Estimates, from a fitted model

Columns: ML-estimated highest phonon frequency [cm⁻¹]; ML-estimated thermal conductivity [W/(m K)]; ML-estimated formation energy [eV/atom]; ML-estimated θ_D [K]; ML-estimated hardness [gigapascals]
Hf$_{0.06}$Zr$_{0.94}$SnF$_6$ is 590, 1.19, -3.3, 281, 2.8
Mo$_2$Lu$_2$O$_7$ is 740, 3.45, -2.9, 448, 12
YNaK$_2$F$_6$ is 500, 1.97, -3.6, 346, 1.4
AgTiO is 500, 5.1, -1.6, 357, 5.0
Tl$_3$K$_3$Cs$_7$HF$_{20}$ is 700, 0.83, -2.6, 190, 1.1
Ga6NiN2Cl2O4 is 890, 4.47, -1.5, 362, 7.2
Co(IO3)3 is 850, 1.55, -0.49, 254, 3.0
CuHf$_2$Cl is 260, 14.3, -0.8, 248, 3.7
Ti$_2$O (dititanium oxide) is 500, 27.6, -2.0, 629, 10
Si$_2$CdO$_5$ is 1000, 4.04, -2.7, 563, 10
TiSbMo is 290, 8.2, -0.42, 345, 5.6
Ga$_2$Gd$_3$Nd$_3$S$_{12}$ is 370, 1.14, -2.0, 290, 3.5
Ba2CaRuO6 (Fm-3m) is 760, 2.85, -2.5, 403, 9
MoCdSr$_2$O$_6$ (Fm-3m) is 820, 2.18, -2.5, 376, 6.4
Hg$_3$Na$_4$K$_8$As$_2$P$_4$ is 340, 1.10, -0.49, 191, 1.4
InNbPb$_2$O$_6$ is 760, 1.50, -2.0, 314, 4.7
Hf$_{0.1}$Zr$_{0.9}$SiO$_4$ (I4$_1$/amd) is 1000, 11.4, -3.5, 701, 17
GaGe is 250, 15.9, -0.01, 291, 3.2
BiAlCe is 290, 3.18, -0.71, 204, 3.2
K$_6$BI$_3$O$_{11}$ is 1000, 0.79, -1.5, 232, 1.5
Hg$_{0.8}$Cd$_{0.2}$S is 320, 0.88, -0.33, 167, 0.8
LiGeB$_6$ is 970, 19.5, -0.21, 945, 25
Li2S2 is 520, 2.45, -1.1, 401, 1.4
Bi$_4$Ga$_3$ is 190, 10.4, -0.08, 155, 1.7